Rough figures, taken from calculations and perturbed at random

When the complex formed by B at the Si position and S at the C position in 4H-carborundum is calculated with approximate HSE06 hybrid DFT, the transition level below conduction band (+1/0) is -0.29 eV.
We ran approximate HSE06 hybrid DFT on the complex formed by N at the O position and N at the O position in α-quartz silicon(IV) oxide (P3_221) (remark: the host may rearrange around N_O–N_O(+2)) and found that its binding energy (positive if they attract) (N_O(+1) + N_O(+1) → N_O–N_O(+2)) is 1.74 eV.